Estimates, from a fitted model

Columns: ML-estimated out-of-plane lattice constant [Å]; ML-estimated energy of formation [eV/atom]; ML-estimated melting point [K]
NaNbP2 (space group R-3m), 20.26, -0.67, 1351
Ba$_3$HoO$_6$Rh (space group No. 167), 11.73, -2.82, 1965
LaSiTaO$_2$ (space group No. 193), 11.19, -2.42, 2191
Ba$_2$Cu$_3$(CdO)$_2$ (space group No. 139), 13.08, -1.00, 1214
yttrium iron borate (space group No. 155), 8.09, -2.48, 1483
cesium hexabromotungstate(V) (space group No. 146), 13.69, -0.99, 656
Mn$_{0.8}$Dy$_{0.2}$AsRh (space group No. 189), 3.897, -0.61, 1491
MgHBr (space group No. 129), 7.54, -1.07, 861
OsMnP$_{0.93}$Si$_{0.07}$ (space group No. 189), 3.609, -0.41, 1744
Sm$_2$Co$_4$Sn$_5$ (space group No. 107), 8.76, -0.41, 1391
La$_4$Ge$_3$Cu$_6$O$_6$ (space group No. 148), 13.23, -1.78, 1553
Tm$_{0.97}$Yb$_{0.03}$TiGe (space group No. 129), 7.96, -0.77, 2109
InCoO$_3$ (space group No. 194), 11.82, -1.58, 1898
MnAl$_2$ (space group No. 194), 6.49, -0.22, 1422
Sr$_6$Nd$_2$W$_3$O$_{18}$ (space group No. 166), 16.71, -3.06, 2226
Zn2SiSnP4 (space group I-4), 11.03, -0.34, 1383
CsHSe (space group I4/m), 6.78, -0.85, 621
Bi$_{0.11}$Cr$_{0.89}$O$_2$ (space group No. 136), 4.714, -2.00, 1641
Tl$_2$ZnSiTe$_4$ (space group No. 121), 7.35, -0.34, 965
TbCoPO (space group P4/nmm), 8.93, -2.11, 1840
Rb$_2$CuBr$_4$(H$_2$O)$_2$ (space group No. 136), 8.20, -1.20, 558
Er$_2$GdO$_2$ (space group No. 139), 12.36, -2.54, 2207
YbSi$_5$Ni (space group No. 123), 8.43, -0.42, 1394
Si0.7Ti0.3O2 (space group P3121), 6.99, -3.15, 1456
CuPdSi2 (space group P63/mmc), 9.43, -0.30, 1072
CeAu3Si7 (space group R-3c), 13.79, -0.28, 1293
Ti10CrIn5 (space group I4/mcm), 5.83, -0.23, 1554
Mo$_2$Se$_3$O$_{12}$ (space group No. 148), 10.82, -1.33, 776
ScBZnO (space group No. 129), 10.88, -1.77, 1742
Bi$_3$AsWO$_9$ (space group No. 173), 8.15, -1.60, 1166
NdMn4Al8 (space group I4/mmm), 5.53, -0.33, 1549
Fe$_5$P$_3$ (space group No. 193), 4.522, -0.47, 1456